Neither calculated nor measured, every value below is a machine-learned model's estimate of what the named method would find. Some random noise has been added.

The surrogate r²SCAN prediction for the dopant segregation energy of an extra tungsten atom between lattice sites at the interface between NbPtSi and Si(100) (remark: an idealized interface) is about -2.5 eV.
For an interstitial aluminum atom at the junction of Zn and Si(111) (remark: an idealized interface), we find the surrogate r²SCAN segregation energy (dopant energy at the best interface site minus that inside the semiconductor) to be about -2.3 eV.
Our surrogate r²SCAN estimate of the best-site segregation energy for one nickel atom in an interstitial position at the interface of Si(111) with an overlayer of Y (remark: an idealized interface) is -1.1 eV.
If you need the segregation energy (final minus initial energy as the dopant leaves the semiconductor interior for the best interface site) for a substitutional magnesium atom located at the Ge(100)/WSi₂ (MoSi2 type) boundary (remark: an idealized interface), surrogate r²SCAN gives -1.6 eV.
For the best-site segregation energy (interface minus semiconductor interior) for one phosphorus atom in place of a host Si atom at the interface of amorphous Zr₀.₉Y₀.₁O₁.₉₅ on Si(100) (remark: an idealized interface; a learned potential made the glass), the surrogate r²SCAN value is -0.4 eV.
Property: interfacial segregation energy; system: one bismuth atom in place of a host Si atom at the Os (hcp)/Si(110) interface (remark: an idealized interface); surrogate r²SCAN value: -0.96 eV.
Result for copper at an interstitial site sitting between the amorphous Y₂O₃ film and the SiGe(100) surface (remark: an idealized interface; a learned potential made the glass), surrogate r²SCAN level, bulk-to-interface segregation energy: about -0.58 eV.
In surrogate r²SCAN, the interface segregation energy (lowest-energy interface site minus semiconductor bulk site) associated with substitutional arsenic at the interface that Si(100) forms with amorphous Ta₀.₆Si₀.₄O₂.₃ (remark: an idealized interface; a learned potential made the glass) is -0.6 eV.
If surrogate r²SCAN is used for aluminum on the Si sublattice at the boundary between SiGe(110) and a film of Ir (fcc) (remark: an idealized interface), the resulting segregation energy (minimum dopant energy over interface sites minus its energy within the semiconductor) is -1.34 eV.
Using surrogate r²SCAN, we find that the segregation energy (final minus initial energy as the dopant leaves the semiconductor interior for the best interface site) for one carbon atom in an interstitial position at an interface site in the Au (fcc)/Si(110) stack (remark: an idealized interface) is about -1.7 eV.
The surrogate r²SCAN data give the segregation energy (energy change on moving the dopant from inside the semiconductor to its most stable interface site) for one zirconium atom in an interstitial position at the interface that Si(100) forms with AuSn (remark: an idealized interface) as -2.3 eV.
Within the surrogate r²SCAN approximation, the interface segregation energy (lowest-energy interface site minus semiconductor bulk site) for interstitial cobalt located at the Ge(110)/Yb boundary (remark: an idealized interface) takes the value -1.2 eV.
With exchange and correlation described by surrogate r²SCAN, the segregation energy (energy change on moving the dopant from inside the semiconductor to its most stable interface site) for one iron atom in an interstitial position at the interface of ZrB₁₂ (relaxed from COD 8100741) on Si(110) (remark: an idealized interface) is -1.9 eV.
Surrogate r²SCAN predicts the segregation energy (dopant energy at the best interface site minus that inside the semiconductor) for tin at a site normally held by Ge at the boundary between Ge(100) and a film of V₃Ir (remark: an idealized interface) to be -0.40 eV.
Entry for the zinc-on-Si substitution located at the SiGe(100)/VSi₂ boundary (remark: an idealized interface): surrogate r²SCAN interfacial dopant segregation energy = about -1.0 eV.
Estimated segregation energy (best interface site versus semiconductor bulk, negative values favour pile-up) for an interstitial zinc atom in the interfacial region of YNi/Si(100) (remark: an idealized interface) (surrogate r²SCAN): -2.1 eV.
Surrogate r²SCAN segregation energy (negative when the best interface site is more stable than a site inside the semiconductor) for antimony on a host lattice site in the interfacial region of In (body-centred tetragonal)/Ge(110) (remark: an idealized interface): -1.7 eV.
Evaluating the interface segregation energy for the arsenic-on-Si substitution at the junction of Ru₂Si (Co2Si type) and SiGe(110) (remark: an idealized interface) with surrogate r²SCAN gives -0.8 eV.
